ML estimates for materials that may not exist (not first-principles results):

- glassy As14S86: ML-r2SCAN+rVV10 (remark: a learned potential made the glass) formation energy 0.04 eV/atom
- AgNiCoO4 (#62): ML-DFT (r2SCAN) hole mass 2.70 m_e